Rough figures, taken from calculations and perturbed at random

ordered Hf0.5Zr0.5O2 (space group Pc, monoclinic), H_i–V_Zr center, an ordered alloy
functional: approximate HSE
remark: the host may rearrange around v_Zr–H_i(+2); a lower state of v_Zr–H_i(+2) may be missing; the host may rearrange around v_Zr–H_i(+1)
(+/2+) double donor level above the valence band: 1.12 eV

zircon-type hafnium silicate, V_O–La_Hf center
functional: approximate HSE
(+/2+) double donor level above the valence band: 0.23 eV

IGZO (InGaZnO4) (space group P2/m, monoclinic), O_i–Hf_In center, an ordered alloy
functional: approximate HSE
(−/+) transition level above the valence band: 2.18 eV

argutite (germania), V_O–Ga_Ge center
functional: approximate HSE
(−/+) transition level above the valence band: 2.97 eV

rutile tin dioxide, V_Sn–Ta_Sn center
functional: approximate HSE
remark: Ta_Sn–v_Sn can rearrange into a lower defect
(3−/2−) triple acceptor level above the valence band: 2.45 eV

cubic Y2O3 (space group Ia-3), vacancy of O next to interstitial H
functional: approximate HSE
remark: the atom fills the vacancy
(+/3+) transition level above the valence band: 1.68 eV

beta-gallium(III) oxide (space group C2/m, monoclinic), V_Ga–Mg_Ga center
functional: approximate HSE
remark: Mg_Ga–v_Ga(-3) may not be converged; Mg_Ga–v_Ga can rearrange into a lower defect
(3−/2−) triple acceptor level above the valence band: 2.1 eV

α-quartz SiO2 (space group P3221), S on O's site next to interstitial F
functional: approximate HSE
(−/0) acceptor level above the valence band: 3.4 eV

zinc-blende ZnS, V_S–V_S center
functional: approximate HSE
(2+/4+) transition level above the valence band: -0.06 eV

monoclinic HfO2 (space group P21/c), Mg on Hf's site next to S on O's site
functional: approximate HSE
remark: Mg_Hf–S_O(+6) may not be converged; Mg_Hf–S_O(+4) may not be converged
(4+/6+) transition level above the valence band: 0.39 eV

2H-aluminum nitride, V_N–S_N center
functional: approximate HSE
(2+/3+) triple donor level above the valence band: 0.29 eV

diamond cubic silicon (space group Fd-3m, cubic), Cu_i–In_Si center
functional: approximate HSE
remark: at or just beyond a band edge in HSE06
(0/+) donor level above the valence band: -0.59 eV

monoclinic ZrO2 (space group P21/c), La on Zr's site next to Si on Zr's site
functional: approximate HSE
(−/0) acceptor level above the valence band: 1.02 eV

4H-silicon carbide, F_i–N_C center
functional: approximate HSE
(0/2+) transition level above the valence band: 0.49 eV

A-type lanthana, V_O–Y_La center
functional: approximate HSE
(0/+) donor level above the valence band: 4.19 eV

calcium fluoride (CaF2) (space group Fm-3m, cubic), O_F–Na_Ca center
functional: approximate HSE
remark: the host may rearrange around Na_Ca–O_F(0)
(−/0) acceptor level above the valence band: 2.38 eV